{"formula": "Cd₂BiInO₆", "sg": "P2₁/c, no. 14", "xc": "ML-r2SCAN", "electron Fröhlich coupling constant": 1.0}
{"formula": "Sc₈BrCl₇O₈", "sg": "P1, no. 1", "xc": "ML-r2SCAN+rVV10 and r2SCAN", "electron Fröhlich coupling constant": 6}
{"formula": "RbMg(NH)(NH₂)", "sg": "Pnma, no. 62", "xc": "ML-r2SCAN", "electron Fröhlich coupling constant": 2.9}
{"formula": "FrK₂LaGd₂O₆", "sg": "P1̄, no. 2", "xc": "ML-r2SCAN", "electron Fröhlich coupling constant": 2.8}
{"formula": "AgTa(PS4)2", "sg": "C2/m", "xc": "ML-r2SCAN", "electron Fröhlich coupling constant": 1.7}
{"formula": "KPm₂GaTeS₄", "sg": "Pna2₁, no. 33", "xc": "ML-r2SCAN", "electron Fröhlich coupling constant": 1.9}
{"formula": "BaPr2PbCl3O4", "sg": "R3", "xc": "ML-r2SCAN", "electron Fröhlich coupling constant": 6}
{"formula": "AgGaAl₄Se₈", "sg": "P4̄2m, no. 111", "xc": "ML-r2SCAN", "electron Fröhlich coupling constant": 0.6}
{"formula": "MgCrSiGe₆O₁₂", "sg": "Pmmm, no. 47", "xc": "ML-r2SCAN", "electron Fröhlich coupling constant": 2.7}
{"formula": "Sr₄IrO₆", "sg": "R3̄c, no. 167", "xc": "ML-r2SCAN", "electron Fröhlich coupling constant": 4}
{"formula": "Ba₂BiInO₆", "sg": "P2₁/c, no. 14", "xc": "ML-r2SCAN", "electron Fröhlich coupling constant": 1.3}
{"formula": "RaSr₂O₃", "sg": "P3̄m1, no. 164", "xc": "ML-r2SCAN", "electron Fröhlich coupling constant": 2.8}
{"formula": "Fe₂BiScO₆", "sg": "P2₁/c, no. 14", "xc": "ML-r2SCAN", "electron Fröhlich coupling constant": 3.7}
{"formula": "Zn₈TeSe₂S₅", "sg": "C2, no. 5", "xc": "ML-r2SCAN+rVV10 and r2SCAN", "electron Fröhlich coupling constant": 0.4}
{"formula": "Sc₆Si₂Sn₆Ge₃Se₂₃", "sg": "P1̄, no. 2", "xc": "ML-r2SCAN+rVV10 and r2SCAN", "electron Fröhlich coupling constant": 1.4}
{"formula": "Sr₂MgGe₂O₇ melilite", "xc": "ML-r2SCAN", "electron Fröhlich coupling constant": 2.6}
{"formula": "BaZnF₄", "sg": "Cmc2₁, no. 36", "xc": "ML-r2SCAN", "electron Fröhlich coupling constant": 5}
{"formula": "In₂BAs₃O₁₂", "sg": "R3̄, no. 148", "xc": "ML-r2SCAN", "electron Fröhlich coupling constant": 2.0}
{"formula": "Nd2O2Se", "sg": "I4/mmm", "xc": "ML-r2SCAN", "electron Fröhlich coupling constant": 3.1}
{"formula": "LaCdAsSe", "sg": "P3m1", "xc": "ML-r2SCAN+rVV10 and r2SCAN", "electron Fröhlich coupling constant": 0.8}
{"formula": "BaBe₂Sb₂", "sg": "P3̄m1, no. 164", "xc": "ML-r2SCAN+rVV10 and r2SCAN", "electron Fröhlich coupling constant": 0.4}
{"formula": "CsTaAs₂", "sg": "I4̄2d, no. 122", "xc": "ML-r2SCAN", "electron Fröhlich coupling constant": 0.8}
{"formula": "Sr₁₄Hg₇AuS₂₂", "sg": "P1, no. 1", "xc": "ML-r2SCAN", "electron Fröhlich coupling constant": 4}
{"formula": "CaLaBS4", "sg": "P21/m", "xc": "ML-r2SCAN", "electron Fröhlich coupling constant": 2.6}